Machine-learning estimates, not calculations

formula  theory  remark  result
tetragonal ZrAl3(001) on top of cubic TiRu(110)  surrogate r2SCAN+rVV10  -  work of separation per unit area 3.96 J/m2
bcc Mo(110) on top of cubic LaRh2(111)  surrogate r2SCAN+rVV10  -  work of separation per unit area 3.2 J/m2
D03 LaMg3(100) on top of hexagonal Hf5Ge3(10-10)  surrogate r2SCAN+rVV10  -  work of separation per unit area 2.35 J/m2
tetragonal Zr5Te4(110) on top of orthorhombic OsP2(001)  surrogate r2SCAN+rVV10  this method failed a lab check: work of separation  work of separation per unit area 1.71 J/m2
pyrochlore Bi2Ru2O7(100) on top of orthorhombic Nb3B4(001)  surrogate r2SCAN+rVV10  -  work of separation per unit area 3.97 J/m2
cubic MgPd(100) on top of orthorhombic HfSi(001)  surrogate r2SCAN+rVV10  -  work of separation per unit area 3.37 J/m2
SiO2(001) [P4_12_12] on top of tetragonal HfO2(100)  surrogate r2SCAN+rVV10  -  work of separation per unit area 2.92 J/m2
fcc Al(111) on top of hexagonal Hf5Si3(10-10)  surrogate r2SCAN+rVV10  -  work of separation per unit area 3.44 J/m2
cubic PbTe(100) on top of tetragonal SrHBr(001)  surrogate r2SCAN+rVV10  -  work of separation per unit area 0.22 J/m2
cubic TaC(100) on top of AuCu3-type TmIn3(110)  surrogate r2SCAN+rVV10  -  work of separation per unit area 1.73 J/m2
monoclinic Pt6Si5(001) on top of rhombohedral GeSb2Te4(0001)  surrogate r2SCAN+rVV10  this method failed a lab check: work of separation  work of separation per unit area 1.16 J/m2
Pm-3m Ti3AlC(111) on P-3m1 La2O3(0001)  surrogate r2SCAN+rVV10  this method failed a lab check: work of separation  work of separation per unit area 1.77 J/m2
brownmillerite Ba2In2O5(100) on top of rhombohedral RbTmO2(0001)  surrogate r2SCAN+rVV10  -  work of separation per unit area 0.64 J/m2
Fe(110)/IrSi(011)  surrogate r2SCAN+rVV10  this method has passed no lab check, and failed one on pairs that react  interface separation energy 3.58 J/m2
Fm-3m AcH2(110) on P63/mmc NiSb(10-11)  surrogate r2SCAN+rVV10  -  work of separation per unit area 1.84 J/m2
Fm-3m BaO(100) on P4/nmm AgLaOS(001)  surrogate r2SCAN+rVV10  -  work of separation per unit area 1.47 J/m2
cubic SrHg(110) on top of cubic SrF2(110)  surrogate r2SCAN+rVV10  this method failed a lab check: work of separation  work of separation per unit area 0.97 J/m2
I4/mmm ZrH2(112) on R-3m LiRhO2(0001)  surrogate r2SCAN+rVV10  this method failed a lab check: work of separation  work of separation per unit area 1.62 J/m2
α2-Ti3Al(0001) on top of cubic BaF2(111)  surrogate r2SCAN+rVV10  this method failed a lab check: work of separation  work of separation per unit area 0.94 J/m2
hexagonal WN(0001) on top of tetragonal KAlF4(102)  surrogate r2SCAN+rVV10  this method failed a lab check: work of separation  work of separation per unit area 0.57 J/m2
fcc Au(110) on top of rhombohedral RbLaSe2(10-14)  surrogate r2SCAN+rVV10  this method failed a lab check: work of separation  work of separation per unit area 0.93 J/m2
TaN(10-10) [P-62m] on top of cubic K2O(111)  surrogate r2SCAN+rVV10  this method failed a lab check: work of separation  work of separation per unit area 1.73 J/m2
hexagonal LiPd(10-11) on top of rhombohedral Sb2TeSe2(0001)  surrogate r2SCAN+rVV10  this method failed a lab check: work of separation  work of separation per unit area 1.26 J/m2
trigonal Sb2Te(0001) on top of cubic PbSe(111)  surrogate r2SCAN+rVV10  this method failed a lab check: work of separation  work of separation per unit area 0.38 J/m2
Li(110)/Li2SiO3(100)  surrogate r2SCAN+rVV10  this method failed a lab check: a work of adhesion's change between two substrates  interface separation energy 0.69 J/m2
hexagonal BeO(11-20) on top of cubic CsAu(110)  surrogate r2SCAN+rVV10  -  work of separation per unit area 0.37 J/m2
B2 PrMg(110) on top of cubic Rb2O(110)  surrogate r2SCAN+rVV10  this method failed a lab check: work of separation  work of separation per unit area 1.07 J/m2
rhombohedral BaGeF6(11-20) on top of trigonal Ge2Sb2Te5(0001)  surrogate r2SCAN+rVV10  -  work of separation per unit area 0.19 J/m2
hexagonal InGaO3(11-20) on top of rhombohedral CuGaO2(01-12)  surrogate r2SCAN+rVV10  -  work of separation per unit area 1.09 J/m2
bcc Nb(100) on top of cubic Sr3SnO(100)  surrogate r2SCAN+rVV10  -  work of separation per unit area 1.9 J/m2
R-3c IrF3(10-11) on Fm-3m CaO(100)  surrogate r2SCAN+rVV10  -  work of separation per unit area 1.75 J/m2
tetragonal MoSi2(101) on top of rhombohedral CuRhO2(01-12)  surrogate r2SCAN+rVV10  this method failed a lab check: work of separation  work of separation per unit area 2.61 J/m2